# Surrogate-model predictions for known or invented materials

[ML-r2SCAN] barium nickel palladium antimonide BaNiPdSb2 (I-4m2, No. 119): bulk modulus B_0 = 63 GPa
[ML-r²SCAN+U] scandium vanadium oxide Sc4V2O9 (P-3c1, No. 165): electron effective mass m* = 10.2 mₑ
[ML-r2SCAN] manganese ruthenium arsenide MnRuAs2 (Pmn21, No. 31): unscreened plasma frequency = 2.82 eV
[ML-r2SCAN] lanthanum copper antimonide LaCuSb2 (P4/nmm, No. 129): α_V/3 at 300 K = 15.4 ppm/°C